Estimates for ideal, clean interfaces

ML-estimated r2SCAN+rVV10 run on Cu2HgSiS4(110) [Pmn2_1]/TbVO4(110) [I4_1/amd] stack finished: separation work = 0.52 J m⁻²
ML-estimated r2SCAN+rVV10 run on Pt(111) [Fm-3m]/BiNbO4(010) [Pnna] stack (remark: this method failed a lab check: work of separation) finished: separation work = 0.79 J m⁻²
ML-estimated r2SCAN+rVV10 run on GaAs(111)A [F-43m]/RuGa2(001) [Fddd] stack finished: separation work = 1.6 J m⁻²
ML-estimated r2SCAN+rVV10 run on MgCu2(100) [Fd-3m]/Hf3Si2(110) [P4/mbm] stack finished: separation work = 3.35 J m⁻²
ML-estimated r2SCAN+rVV10 run on Fd-3m LaRh2(100) on P-4m2 AlInP2(112) [zincblende (110)] (remark: this method failed a lab check: work of separation) finished: separation work = 2.47 J m⁻²
ML-estimated r2SCAN+rVV10 run on Pd(111)/NbSi2(0001) stack (remark: this method has passed no lab check, and failed one on pairs that react) finished: ideal work of separation (W_sep) = 4.34 J m⁻²
ML-estimated r2SCAN+rVV10 run on Li(110)/TiSi-terminated Ti5Si3(0001) stack (remark: this method has passed no lab check, and failed one on pairs that react) finished: ideal work of separation (W_sep) = 1.79 J m⁻²
ML-estimated r2SCAN+rVV10 run on RbHoS2(0001) [R-3m]/BaTiO3(100) [Amm2] stack finished: separation work = 0.47 J m⁻²